monolayer MoTe2 on Td-WTe2; ML-r2SCAN+rVV10 with HSE06 band edges (remark: this method failed a lab check); Schottky barrier Φ_n: 0.97 eV
monolayer SnS on ZrSiS; ML-r2SCAN+rVV10 with HSE06 band edges (remark: this method failed a lab check); Schottky barrier Φ_n: 1.63 eV